| Crystal | Symmetry | Method | Electron-phonon resistivity at 300 K [uOhm cm] |
|---|---|---|---|
| hexagonal Rh2Ni4Mg3 | P6_3mc, #186 | ML-DFT (PBEsol) | 28.3 |
| tetragonal Ti8CN4 | P-4m2, #115 | ML-DFT (r2SCAN) | 57 |
| hexagonal CuHoGe | P6_3mc, #186 | ML-DFT (r2SCAN) | 33.5 |
| cubic SnAgLi2 | F-43m, #216 | ML-DFT (r2SCAN) | 8.9 |
| Hf3GeSe2 | P-62m | ML-DFT (PBEsol) | 26.5 |
| orthorhombic PtCu3GaAl | Cmcm, #63 | ML-DFT (r2SCAN) | 10.2 |
| tetragonal Ag2YbSi2 | I4/mmm, #139 | ML-PBEsol with spin–orbit coupling | 9.5 |
| tetragonal scandium disilicide | I4_1/amd, #141 | ML-DFT (PBEsol) | 17.7 |